Predictions of a model fitted to DFT (not calculations):

We ran ML-PBE0 on orthorhombic Mn₂ScRbO₆ (space group Pmc2₁, #26) (remark: without LO-TO splitting) and found that its maximum zone-center phonon frequency (no LO-TO splitting) is 749 cm-1. When the (111) surface of GeTe3O8 (space group Ia-3) (from the bulk band edges) is calculated with ML-HSE06, the ionization energy is 7.60 eV. When monoclinic SrSi₇N₁₀ (space group Pc, #7) is calculated with ML-HSE06, the high-frequency dielectric constant ε_∞ is 3.86. When orthorhombic CuCa₄Ge₃ (space group Pmm2, #25) is calculated with ML-r²SCAN+rVV10, the enthalpy of formation is -0.61 eV atom⁻¹. We ran ML-r²SCAN with hybrid band edges on amorphous Nb0.8Hf0.2O2.4 on monolayer WS2 (remark: a learned potential made the glass; this method failed a lab check) and found that its conduction band offset (insulator minus the semiconductor) is 0.12 eV. We ran ML-r2SCAN on the hexagonal Ga₃CoPr₈ (0001) surface (space group P6₃mc, #186) and found that its workfunction is 2.67 eV. When a-SiO₂/a-HfO₂ (oxide layer: 75% Pm + 25% Dy) is calculated with ML-r2SCAN (remark: a learned potential made the glass; this method failed a lab check; the HfO2 is largely crystalline), the threshold-voltage change (ΔV_TH) is -0.515 V. When Ir-doped Ni at 700 K is calculated with ML-r2SCAN, the grain-boundary segregation free energy ΔG_seg is -0.21 eV. When Mn on Ga's site in CuGa3As2Se2 (space group P-4m2) is calculated with ML-HSE06 (remark: further charges may be stable), the (0/+) thermodynamic transition level above the valence band edge is 0.01 eV. We ran ML-r2SCAN on orthorhombic Sr₄Cu₅P₁₂Pt₁₅ (space group Cmcm, #63) and found that its enthalpy of formation is -0.74 eV atom⁻¹. We ran ML-r²SCAN+rVV10 on a Ba₂ZnSb₂(010) [Ibam]/TiCoSb(110) [F4̄3m] stack (remark: this method failed a lab check) and found that its work of interfacial separation is 1.18 J/m^2. We ran ML-r2SCAN on monoclinic GaSc₃O₆ (space group Cm, #8) and found that its enthalpy of formation is -3.38 eV atom⁻¹.